Estimates for ideal, clean interfaces

K(111) on an Ir(111) substrate
functional: estimated r²SCAN+rVV10
work of separation: 1.63 J m⁻²

ThN(100) on a SrMnO3(100) substrate
functional: estimated r²SCAN+rVV10
remark: this method failed a lab check: work of separation
work of separation: 4.59 J m⁻²